Predictions of a model fitted to DFT for materials that may not exist (not calculations)

amorphous Zr52Si48 oxynitride with 14% N by ML-r2SCAN+rVV10 (remark: a learned potential made the glass) => energy of formation -3.00 eV atom⁻¹
Fe₅Mn₄(110) surface [Fm3̄] by ML-RPBE => RPBE adsorption energy of O -1.22 eV
Ta₀.₉Sc₀.₁O₂.₄/GaN by ML-r2SCAN with hybrid band edges (remark: a learned potential made the glass; this method failed a lab check) => CBO (insulator relative to the semiconductor) 1.34 eV
Ag₂Nd₂PoS₃Se₅Sr₂ [R3̄m], F_Se defect, at the chemical potential limit most favorable to the defect by ML-r2SCAN+rVV10 with HSE06 band edges (remark: further charges may be stable) => ΔHf (EF = E_VBM + Eg/2) 1.54 eV
InKSe₂ [I4/mcm] by ML-HSE06 with spin-orbit coupling => estimated energy gap 2.51 eV
B₃BiC₃Lu₂Ni [R3] by ML-r2SCAN => G 65 GPa
TiO₂(110) (P4₂/mnm) deposited on sillenite Bi₁₂GeO₂₀(110) by ML-r2SCAN+rVV10 (remark: this method failed a lab check) => interface separation energy 0.78 J/m2
CaK₂Li₂N₆Si₂Sr₂ [Cm] by ML-r2SCAN => G 38.5 GPa
amorphous MgO-SiO₂-TiO₂ (molar ratio 50:40:10) by an ML model of a learned potential => density (d) 2.78 g/cm³
BaO₈Rb₂W₂(100) surface [C2/c] by ML-r2SCAN => valence band maximum below the vacuum level 5.70 eV
amorphous S₃₆Ge₂₃Si₁₈Se₁₃Sb₁₀ by ML-HSE06 (remark: a learned potential made the glass) => estimated band gap Eg excluding band-tail states 2.11 eV
amorphous Si50Al31Hf19 oxynitride with 11% N by ML-r2SCAN+rVV10 (remark: a learned potential made the glass) => mass per unit volume 4.03 g/cm³